README: all listed values are machine-learned estimates of what the stated method would give and should not be cited as calculations or measurements. Some random noise has been added.

Here the segregation energy per atom (most stable interface position minus a position inside the semiconductor) for interstitial B at the interface of Lu (hcp) on SiGe(110) (remark: an idealized interface) is given by ML-r2SCAN as -3.3 eV.
Evaluating the defect-defect binding energy for an extra F atom between lattice sites as a nearest neighbour of Pt at a site normally held by Ce in fluorite CeO2 (remark: all defects neutral) with ML-HSE06 gives 1.1 eV.
System: Ru(0001) in contact with B-ended ScB2(11-21) (aluminium diboride structure) across an interface containing 8.8 atoms/nm² of O (remark: not checked against measurements); functional: ML-r2SCAN; interfacial work of separation: 0.9 J/m².
In this work, the work of separation (relaxed, with the impurity staying on whichever surface gives the lower energy) for the Cu(001)/Fe2P-type Pd2Si(11-21) stack with F at an areal density of 2.8 nm^-2 between the layers (remark: not checked against measurements) at the ML-r2SCAN level is about 1.5 J/m².
Note that the ML-r2SCAN segregation energy for the ErSi/Si(110) heterointerface hosting interstitial Ag (remark: an idealized interface) is -1.2 eV.
We consider a film of In(101) on Ti-ended Mn5Si3-type Ti5Si3(0001) with 7.0 atoms of Ti per square nanometre at the interface (remark: this method has passed no lab check, and failed one on pairs that react), for which the ML-r2SCAN+rVV10 separation energy per unit area (after relaxation, impurity kept on the side that minimizes the energy) is 3.3 J/m².
In ML-r2SCAN, the segregation energy (negative when the best interface site is more stable than a site inside the semiconductor) associated with an interstitial Cr atom at the interface of Ca on Si(111) (remark: an idealized interface) is -1.0 eV.
In this work, the segregation energy (energy change on moving the dopant from inside the semiconductor to its most stable interface site) for a single Ti interstitial placed at the TiPt3 (relaxed from COD 1539263)-on-Si(110) interface (remark: an idealized interface) at the ML-r2SCAN level is -1.9 eV.
Going by ML-r2SCAN+rVV10, the relaxed work of adhesion for the Sn(100)/lithium niobate-type LiNbO3(11-20) interface after the addition of 1.08 ML of F (remark: this method failed a lab check: a work of adhesion's change between two substrates) should be 1.10 J/m2.
For the nearest-neighbour configuration of the Ta-on-Ti substitution and one Ta atom in an interstitial position in rutile TiO2, the ML-HSE06 binding energy (separated minus paired, all defects neutral) is -0.7 eV.
[ML-r2SCAN] The dopant segregation energy (positive if the dopant prefers the semiconductor interior to every interface site) for substitutional P on the Si site at the interface of Si(111) with an overlayer of NbNi3 (remark: an idealized interface) is -0.6 eV.
